Surrogate-model predictions

ML-estimated HSE06 hybrid DFT gives an O vacancy next to H in an interstitial position in alpha-quartz silicon(IV) oxide a pair binding energy ((V_O-H_i) (q = +3) formed from V_O (q = +2) + H_i (q = +1), positive if bound) of -1.32 eV.